Estimates from a network trained on simulations for materials that may not exist:

We ran ML-r2SCAN on As6BeMg2Sn3 in R-3, no. 148 and found that its direction-averaged phonon thermal conductivity of the isotopically pure crystal at 300 K from the Boltzmann transport equation with r2SCAN is 5.7 W/m·K.

We ran ML-r2SCAN on C6H12CuN2O8 in Fdd2, no. 43 (300 K) and found that its lattice thermal conductivity without isotope scattering is 1.16 W/m·K.

When AlCdS7Y3 in P63, no. 173 (300 K) is calculated with ML-r2SCAN, the lattice thermal conductivity without isotope scattering is 1.47 W/m·K.

We ran ML-r2SCAN on Cs7HoS5Te6 in P21, no. 4 (300 K) and found that its lattice thermal conductivity without isotope scattering is 0.270 W/m·K.

We ran ML-r2SCAN+rVV10 on Be8C3MgN2 in I-4m2, no. 119 and found that its direction-averaged phonon thermal conductivity of the isotopically pure crystal at 300 K from the Boltzmann transport equation with r2SCAN is 28.9 W/m·K.

When As13Mg4Y3Zn11 in P-1, no. 2 (temperature: 300) is calculated with ML-r2SCAN, the direction-averaged phonon thermal conductivity of the isotopically pure crystal at 300 K from the Boltzmann transport equation with r2SCAN is 1.17 W/m·K.

We ran ML-r2SCAN+D4 on GaGd3S6 in Pmm2, no. 25 and found that its direction-averaged phonon thermal conductivity of the isotopically pure crystal at 300 K from the Boltzmann transport equation with r2SCAN is 3.00 W/m·K.

We ran ML-r2SCAN+U on Fe4Li9Ni4O14 in P65, no. 170 (300 K) and found that its lattice thermal conductivity without isotope scattering is 5.9 W/m·K.